Surrogate-model predictions

## quartz-type GeO2, F on the O sublattice with Mn occupying one Ge site as its nearest neighbour
ML-HSE06 results
Fermi-level-dependent binding energy at mid-gap: 0.61 eV

## zinc-blende GaAs, F_As-Si_As complex
surrogate HSE06 results
energy lowering upon pairing, F_As(+2) + Si_As(-1) → F_As–Si_As(+1): 0.65 eV